Rough figures, taken from calculations and perturbed at random

approximate hybrid DFT (HSE06) run on α-quartz SiO2 in P3_221, no. 154, N_O-Ga_Si associate (remark: the host may rearrange around Ga_Si–N_O(+3); Ga_Si–N_O(+3) may not be converged) finished: (3+/+) transition level above the valence band = 1.11 eV
approximate hybrid DFT (HSE06) run on monoclinic ZrO2, Hf_Zr-F_O associate finished: (+/0) donor level above the valence band = 4.71 eV
approximate hybrid DFT (HSE06) run on wurtzite GaN in P63mc, Be on Ga's site next to F on N's site finished: complex binding energy (neutral pair from neutral constituents, energy cost of separating the pair) = 3.55 eV
approximate hybrid DFT (HSE06) run on baddeleyite-type HfO2, Ta_Hf-S_O associate (remark: a level of S_O–Ta_Hf may be missing) finished: complex binding energy (S_O^{0} + Ta_Hf^{0} ⇌ (S_O-Ta_Hf)^{0}, energy cost of separating the pair) = 0.39 eV
approximate hybrid DFT (HSE06) run on HfZrO4 in Pc, no. 7, O_i-F_O associate, an ordered alloy (remark: the host may rearrange around F_O–O_i(+1)) finished: complex binding energy (F_O^{+} + O_i^{0} ⇌ (F_O-O_i)^{+}, energy cost of separating the pair) = 0.42 eV
approximate DFT (r2SCAN) run on 4H-SiC in P6_3mc, no. 186, P interstitial migration, q=+3 finished: 2D migration barrier in the (0 0 1) plane = 1.64 eV
approximate hybrid DFT (HSE06) run on theta-Al2O3, V_Al-Mg_Al associate (remark: Mg_Al–v_Al(+2) can rearrange into a lower defect; the host may rearrange around Mg_Al–v_Al(+2); Mg_Al–v_Al can rearrange into a lower defect; v_Al(+2) can rearrange into a lower defect; the host may rearrange around v_Al(+2)) finished: complex binding energy (E_F at the VBM, energy cost of separating the pair) = 0.85 eV